Estimated by a model fitted to DFT

Compound, Theory, Remark, Result
C49 ZrSi2(001) on top of cubic LaS(100), ML-estimated r2SCAN+rVV10, -, ideal work of separation (W_sep) 1.43 J m-2
hexagonal MoN(10-10) on top of trigonal Ti2O(01-11), ML-estimated r2SCAN+rVV10, -, ideal work of separation (W_sep) 4.2 J m-2
hexagonal LaCu2(10-11) on top of orthorhombic HfSi(210), ML-estimated r2SCAN+rVV10, -, ideal work of separation (W_sep) 2.31 J m-2
tetragonal Ir3Si(101) on top of L12 TmIn3(100), ML-estimated r2SCAN+rVV10, -, ideal work of separation (W_sep) 3.55 J m-2
cubic V3Si(100) on top of rhombohedral TlBiTe2(10-14), ML-estimated r2SCAN+rVV10, this method failed a lab check: work of separation, ideal work of separation (W_sep) 2.36 J m-2
tetragonal Cu2HgGeS4(110) on top of cubic Rb2S(110), ML-estimated r2SCAN+rVV10, -, ideal work of separation (W_sep) 0.81 J m-2
cubic Nb3Sn(100) on top of orthorhombic ZrGe2(001), ML-estimated r2SCAN+rVV10, -, ideal work of separation (W_sep) 3.18 J m-2
Fm-3m CoSi2(111) on P63mc ZnS(0001)B, ML-estimated r2SCAN+rVV10, this method failed a lab check: work of separation, ideal work of separation (W_sep) 0.96 J m-2
orthorhombic ScSi(010) on top of cubic CoAl(110), ML-estimated r2SCAN+rVV10, -, ideal work of separation (W_sep) 2.78 J m-2
full-Heusler Co2MnAl(111) on top of hexagonal PbI2(0001) [4H polytype], ML-estimated r2SCAN+rVV10, this method failed a lab check: work of separation, ideal work of separation (W_sep) 0.89 J m-2
cubic La2O3(110) on top of orthorhombic CaZrO3(001), ML-estimated r2SCAN+rVV10, -, ideal work of separation (W_sep) 1.56 J m-2
CuAu-I-type MnPt(001) on top of P-AuBr(001), ML-estimated r2SCAN+rVV10, this method failed a lab check: work of separation, ideal work of separation (W_sep) 1.11 J m-2
tetragonal ZrSiS(001) on top of orthorhombic ZnSiN2(010), ML-estimated r2SCAN+rVV10, this method failed a lab check: work of separation, ideal work of separation (W_sep) 1.78 J m-2
orthorhombic PdS2(001) on top of cubic BaTe(100), ML-estimated r2SCAN+rVV10, -, ideal work of separation (W_sep) 0.39 J m-2
cubic ScPd3(100) on top of tetragonal Mo2N(101), ML-estimated r2SCAN+rVV10, -, ideal work of separation (W_sep) 3.79 J m-2
cubic FeCo(110) on top of rhombohedral RbDyS2(0001), ML-estimated r2SCAN+rVV10, this method failed a lab check: work of separation, ideal work of separation (W_sep) 0.39 J m-2
cubic Mo3Ge(100) on top of trigonal Ti6O(10-10), ML-estimated r2SCAN+rVV10, -, ideal work of separation (W_sep) 4.8 J m-2
α-Ga(001) on top of rhombohedral GeSb2Te4(0001), ML-estimated r2SCAN+rVV10, this method failed a lab check: work of separation, ideal work of separation (W_sep) 0.61 J m-2
cubic AlP(110) on top of hexagonal WSe2(0001), ML-estimated r2SCAN+rVV10, -, ideal work of separation (W_sep) 0.24 J m-2
cubic V3Ge(110) on top of hexagonal Co(10-10), ML-estimated r2SCAN+rVV10, -, ideal work of separation (W_sep) 4.64 J m-2
Fm-3m Th(100) on I4/mmm ZrH2(101), ML-estimated r2SCAN+rVV10, -, ideal work of separation (W_sep) 2.14 J m-2
rock-salt NbN(100) on top of orthorhombic YSi(001), ML-estimated r2SCAN+rVV10, -, ideal work of separation (W_sep) 1.64 J m-2
orthorhombic Sr2PdO3(001) on top of rhombohedral RbTmS2(10-14), ML-estimated r2SCAN+rVV10, -, ideal work of separation (W_sep) 0.8 J m-2
Fm-3m LaS(100) on Fm-3m Pb(100), ML-estimated r2SCAN+rVV10, -, ideal work of separation (W_sep) 0.95 J m-2
monoclinic V2O5(001) on top of orthorhombic BaCO3(001), ML-estimated r2SCAN+rVV10, -, ideal work of separation (W_sep) 0.28 J m-2
trigonal MgBr2(0001) on top of rhombohedral RbHoO2(10-11), ML-estimated r2SCAN+rVV10, -, ideal work of separation (W_sep) 0.2 J m-2
cubic SrPd2(111) on top of β-Ta2N(10-10), ML-estimated r2SCAN+rVV10, -, ideal work of separation (W_sep) 2.58 J m-2
hexagonal ZrNi3(10-10) on top of tetragonal Si3Ge(210) [diamond structure (310)], ML-estimated r2SCAN+rVV10, this method failed a lab check: work of separation, ideal work of separation (W_sep) 3.64 J m-2
L12 ScRh3(100) on top of rhombohedral TlBiTe2(0001), ML-estimated r2SCAN+rVV10, this method failed a lab check: work of separation, ideal work of separation (W_sep) 1.75 J m-2
SnO2(101) (rutile structure) covered by Ru(0001), ML-estimated r2SCAN+rVV10, this method failed a lab check: a work of adhesion's change between two substrates, separation work 2.51 J m-2
cubic Pd3Sn(100) on top of cubic Ca(110), ML-estimated r2SCAN+rVV10, -, ideal work of separation (W_sep) 2.89 J m-2
face-centered cubic Pt(110) on top of hexagonal Nb2GaC(0001), ML-estimated r2SCAN+rVV10, -, ideal work of separation (W_sep) 6.06 J m-2